Machine-learning estimates, not calculations

Y on C's site next to interstitial H in 3C-SiC (space group F-43m) was studied in estimated hybrid DFT (HSE06) (remark: shallow levels aren't counted), where its charge-state transition level (+2/+1) referenced to the VBM equals 0.89 eV.